1. Tc2MoTi (Fm-3m, no. 225): ML-GGA-PBEsol electrical resistivity at 300 K 10.3 μΩ cm
2. Al2InNi2 (P-3m1, no. 164): ML-GGA-PBEsol electrical resistivity at 300 K 5.8 μΩ cm